# Approximate values from a learned model for materials that may not exist (not calculations)

## zinc metagermanate (R3c, #161), native Zn interstitial, growth conditions giving the lowest defect formation energy
ML-r²SCAN with HSE06 band edges results
remark: further charges may be stable
formation energy with Fermi level in mid gap: 1.58 eV

## NaNbO3/CaSnO3 on KTaO3(001)
an ML model of a dielectric-dependent hybrid+SOC results
remark: this method failed a lab check
electron barrier from the first layer into the second: 0.86 eV

## Cu2MnHfS4 (C2/m, #12), (010) surface plane
ML-r²SCAN results
ionization energy: 5.25 eV

## Nb4TcRu (Amm2, #38), Ru–Nb exchange defect, charge: 0
ML-r²SCAN results
energy to exchange two nearby atoms: 0.43 eV

## Mg3BeTe4S (P21/c, #14)
ML-r²SCAN+rVV10 results
hole mass: 0.81 m_e

## tungsten trioxide (P-1, #2), F dopant on an O site
ML-HSE results
remark: further charges may be stable
transition level above valence band (+1/0): 2.94 eV

## WCr8 (P-3m1), neutral Cr vacancy, Cr-rich
ML-r²SCAN results
formation energy: 2.39 eV

## amorphous Ge52Al12Se36
ML-r²SCAN with HSE06's shift results
remark: a learned potential made the glass; this method failed a lab check
predicted Tauc gap: 0.86 eV

## Nb6GaGe2 (R-3m, #166), (0001) surface plane
ML-r²SCAN+rVV10 results
surface energy: 2.44 J/m2

## Cr3Ge on β-Ga2O3(100)
ML-r²SCAN with HSE06 band edges results
remark: this method failed a lab check
electron barrier: 0.48 eV

## Nb2O3(SO4)2 (R32, #155)
ML-r²SCAN results
electronic permittivity by r2SCAN: 3.69

## Fm-3m RbF(100) on Fddd Ag2SeO4(011)
ML-r²SCAN+rVV10 with HSE06 band edges results
valence offset (film less substrate): -2.06 eV

## LiMoO4 (P-1, #2)
ML-r²SCAN results
hole mass: 12.6 m_e

## CsTcO4 (P213)
ML-PBE0 results
electronic permittivity: 2.35

## ScAs–Ga2AsSb(001) interface
ML-r²SCAN results
interface energy: 0.97 J/m²

## Ru in Al at 900 K
ML-r²SCAN results
free energy of segregation to grain boundaries: -0.47 eV

## NaBNb(PO4)3 (P63/m)
ML-HSE results
predicted band gap: 4.44 eV

## MgZn2Te3 (Imm2, #44), (100) surface plane
ML-r²SCAN+rVV10 results
ionization energy: 5.72 eV

## BaRbNb2O6 (Fm-3m, #225), (211) surface plane
ML-r²SCAN results
work function: 2.85 eV

## Rb2YVSi2Se7 (P1, #1)
ML-r²SCAN+rVV10 results
predicted band gap: 0.95 eV

## KAgAs15Se15 (P-1, #2)
ML-r²SCAN+rVV10 results
hole mass: 2.78 m_e

## Al2Ti3O9 (Pmmm, #47)
ML-HSE results
predicted band gap: 3.12 eV

## CaTi2O5 (Pbam), interstitial H
ML-r²SCAN with HSE06 band edges results
remark: further charges may be stable
transition level above valence band (+1/0): 3.73 eV

## amorphous Si76Lu24 oxide
ML-r²SCAN results
remark: a learned potential made the glass
static dielectric constant: 5.94